Rough figures, taken from calculations and perturbed at random

approximate DFT (r2SCAN) run on aluminum nitride AlN (P6_3mc), Ga hopping between interstitial positions, wurtzite, q = +1 finished: migration barrier in the (0 0 1) plane = 0.02 eV
approximate hybrid DFT (HSE06) run on zinc-blende ZnSe (F-43m), zinc divacancy (V_Zn–V_Zn) (remark: v_Zn–v_Zn can rearrange into a lower defect) finished: (2-/3-) charge transition level below the CBM = 1.01 eV
approximate hybrid DFT (HSE06) run on 4H-SiC (P63mc), Mg on Si's site next to interstitial O finished: (0/1-) charge transition level above the VBM = 1.28 eV
approximate hybrid DFT (HSE06) run on bixbyite In2O3, Zn–Al defect pair (Zn_In–Al_In) finished: E_bind for (Al_In–Zn_In)× formed from Al_In× + Zn_In× (positive if bound) = 0.16 eV
approximate DFT (r2SCAN) run on gallium arsenide GaAs (F-43m), Al hopping between interstitial positions, zinc-blende, q = +3 finished: 3D migration barrier = 1.07 eV
approximate DFT (r2SCAN) run on HfZrO4 (Pc), Cr migration by the interstitial mechanism, ordered ferroelectric, charge +3, unpaired electrons: 3 finished: E_mig along [1 0 0] = 3.32 eV
approximate hybrid DFT (HSE06) run on cubic InP (F-43m), Mg–Cd defect pair (Mg_In–Cd_In) finished: E_bind for (Cd_In–Mg_In)′ formed from Cd_In′ + Mg_In′ + h⁺ (positive if bound) = 0.16 eV
approximate hybrid DFT (HSE06) run on rock-salt MgO, vacancy–B defect pair (V_Mg–B_Mg) finished: E_bind for (B_Mg–V_Mg)× formed from B_Mg• + V_Mg′ (positive if bound) = 1.45 eV
approximate hybrid DFT (HSE06) run on m-ZrO2, Y–Ge defect pair (Y_Zr–Ge_Zr) finished: (1-/3-) charge transition level above the VBM = 3.87 eV
approximate DFT (r2SCAN) run on gallium phosphide GaP (F-43m), Ti hopping between interstitial positions, zinc-blende, q = +1, unpaired electrons: 3 finished: 3D migration barrier = 1.78 eV
approximate hybrid DFT (HSE06) run on wurtzite GaN (P63mc), F on N's site next to Ge on Ga's site finished: (3+/1+) charge transition level above the VBM = 1.43 eV
approximate hybrid DFT (HSE06) run on BN (F-43m), Be migration by the vacancy mechanism, zinc-blende, on B's site, paired with a vacancy of B, charge -4 (remark: The guest and the vacancy have formal charges of one sign, so they may repel, and be kept together only by the definition) finished: 3D migration barrier = 3.42 eV
approximate DFT (r2SCAN) run on aluminum oxide Al2O3 (C2/m), P hopping between interstitial positions, θ-phase, q = -1 (remark: The lowest form's or the saddle's largest moves, in the smaller cell and then in HSE06, add up to over 0.8 Å, so HSE06's value is less sure) finished: E_mig along [0 1 0] = 0.58 eV
approximate hybrid DFT (HSE06) run on monoclinic HfO2 (P21/c), Sc on Hf's site next to interstitial Li finished: E_bind for Fermi level in the middle of the gap (positive if bound) = 0.42 eV
approximate hybrid DFT (HSE06) run on β-Ga2O3 (C2/m), N–Ge defect pair (N_O–Ge_Ga) finished: E_bind for neutral pair from neutral constituents (positive if bound) = 2.44 eV
approximate DFT (r2SCAN) run on Ge (Fd-3m), Au migration by the interstitial mechanism, diamond-cubic, charge +1 finished: 3D migration barrier = 0.18 eV
approximate hybrid DFT (HSE06) run on ZrSiO4 (I4_1/amd), Fe hopping between interstitial positions, zircon-type, q = +3, unpaired electrons: 5 finished: E_mig along [0 0 1] = 0.62 eV
approximate hybrid DFT (HSE06) run on InGaZnO4 (P2/m), Al on Ga's site next to Si on Ga's site, an ordered alloy finished: E_bind for Fermi level at the conduction band minimum (positive if bound) = 0.46 eV
approximate DFT (r2SCAN) run on Si3N4 (P6_3/m), Sb hopping between interstitial positions, β-phase, q = +1 finished: E_mig along [0 0 1] = 0.09 eV
approximate hybrid DFT (HSE06) run on alpha-quartz SiO2 (P3221), S on O's site next to a vacancy of Si (remark: S_O–v_Si(-4) may not be converged; v_Si(-4) may not be converged) finished: E_bind for Fermi level at the conduction band minimum (positive if bound) = 1.46 eV
approximate hybrid DFT (HSE06) run on anatase TiO2, H–Al defect pair (H_i–Al_Ti) finished: E_bind for (Al_Ti–H_i)• formed from Al_Ti× + H_i• (positive if bound) = 0.58 eV
approximate DFT (r2SCAN) run on tin oxide SnO (P4/nmm), vacancy-assisted diffusion of substitutional C on O sites, tetragonal, q = 0 finished: migration barrier in the (0 0 1) plane = 0.78 eV
approximate hybrid DFT (HSE06) run on quartz-type GeO2, P–Al defect pair (P_Ge–Al_Ge) finished: (1+/0) charge transition level above the VBM = 0.7 eV
approximate hybrid DFT (HSE06) run on sphalerite-type CdTe, vacancy–Ag defect pair (V_Te–Ag_Cd) finished: E_bind for (Ag_Cd–V_Te)′ formed from Ag_Cd′ + V_Te× (positive if bound) = -0.16 eV
approximate hybrid DFT (HSE06) run on zircon-type HfSiO4, B–Al defect pair (B_Si–Al_Si) (remark: Al_Si–B_Si can rearrange into a lower defect) finished: E_bind for neutral pair from neutral constituents (positive if bound) = 1.11 eV
approximate hybrid DFT (HSE06) run on diamond cubic Si (Fd-3m), Ge on Si's site next to Pt on Si's site finished: E_bind for neutral pair from neutral constituents (positive if bound) = 0.04 eV
approximate hybrid DFT (HSE06) run on cassiterite (SnO2), O-site C (C_O) (remark: C_O(+6) may not be converged; C_O(+4) may not be converged; the host may rearrange around C_O(+4); the host may rearrange around C_O(+6)) finished: (6+/4+) charge transition level above the VBM = 1.29 eV
approximate DFT (r2SCAN) run on Ru (P6_3/mmc), O hopping between interstitial positions, hcp finished: E_mig along [0 0 1] = 1.2 eV
approximate hybrid DFT (HSE06) run on C (Fd-3m), Hf hopping between interstitial positions, diamond-cubic, q = 0 finished: 3D migration barrier = 3.21 eV
approximate hybrid DFT (HSE06) run on zinc-blende Si0.5Ge0.5, Sn–Ga defect pair (Sn_Ge–Ga_Si), ordered mixed crystal (remark: Sn_Ge(0) can rearrange into a lower defect) finished: E_bind for Fermi level at the valence band maximum (positive if bound) = -0.27 eV
approximate hybrid DFT (HSE06) run on LaAlO3 (R-3c), Ag migration by the interstitial mechanism, rhombohedral, charge +2, unpaired electrons: 1 finished: 3D migration barrier = 2.17 eV
approximate DFT (r2SCAN) run on MoS2 (P63/mmc), Zr migration by the interstitial mechanism, bulk 2H, charge +2, unpaired electrons: 2 (remark: r2SCAN's barrier changed by -0.22 eV from the smaller supercell to the larger, so it may not be converged in the cell's size; The lowest form's or the saddle's largest moves, in the smaller cell and then in HSE06, add up to over 0.8 Å, so HSE06's value is less sure) finished: migration barrier in the (0 0 1) plane = 1.41 eV